Machine-learning estimates, not calculations

NbIr3(110) [Pm-3m] on MnAl(201) [P4/mmm]
functional: ML-predicted r²SCAN+rVV10
work of separation: 5.11 J/m²

Ru(10-11) [P6_3/mmc] on Fe3Al2Si4(010) [Cmcm]
functional: ML-predicted r²SCAN+rVV10
work of separation: 4.6 J/m²